Surrogate-model predictions

When the (N(i)–Na(i)) defect complex in c-Si is calculated with ML-HSE06, the binding energy (positive if they attract) (N_i(-1) + Na_i(+1) → N_i–Na_i(0)) is 1.2 eV.

We ran ML-predicted HSE06 on the (C(Si)–Zn(Si)) defect complex in alpha-quartz SiO2 and found that its binding energy (positive if they attract) (C_Si(+1) + Zn_Si(0) → C_Si–Zn_Si(+1)) is 1.33 eV.

When a pair made of boron on the magnesium site and vanadium at an interstitial site in B1 MgO is calculated with ML-predicted HSE06, the binding energy (positive if they attract) (B_Mg(+1) + vanadium_i(+1) → B_Mg–vanadium_i(+2)) is 1.72 eV.

When the (In(Hf)–Nb(Hf)) defect complex in monoclinic HfO2 (P21/c) is calculated with ML-predicted HSE06, the binding energy (positive if they attract) (In_Hf(-1) + Nb_Hf(0) → In_Hf–Nb_Hf(-1)) is 0.07 eV.

When the (Lu(In)–N(P)) defect complex in ZB InP is calculated with ML-estimated HSE06, the binding energy (positive if they attract) (Fermi level at mid-gap) is 0.32 eV.

When the (C(O)–K(i)) defect complex in zircon (ZrSiO4) is calculated with ML-estimated HSE06, the binding energy (positive if they attract) (C_O(+2) + K_i(+1) → C_O–K_i(+3)) is -0.05 eV.

We ran surrogate HSE06 on the (Na(Ga)–Sn(Ga)) defect complex in zincblende GaP and found that its binding energy (positive if they attract) (between neutral defects) is 2.49 eV.

We ran surrogate HSE06 on the (O(C)–Fe(i)) defect complex in cubic diamond (C) and found that its binding energy (positive if they attract) (Fermi level at the valence band's top) is 0.5 eV.